Estimates, from a fitted model

Table. ML-estimated highest phonon frequency [cm⁻¹].
TiLiSi2O6 (space group C2/c) 1052
TlGe3RuO9 931
W2PrNaSe8 318
CaAs2P8Se6O10 1043
ordered Ga0.875Al0.125As (space group F-43m) 359
BiCoO2 (space group R-3m) 609
CaSiPd 354
caesium ozonide 1188
ClCu3Se3Te 256
ICl1.2Br1.8 (space group P-1) 321
Co(CaO3)2 836
indium selenobromide (space group P3m1) 239
BMnO3 1259
SnTa2S6 414
Nb7Sm3Sr2Ba6O30 846
La3SiCl3 312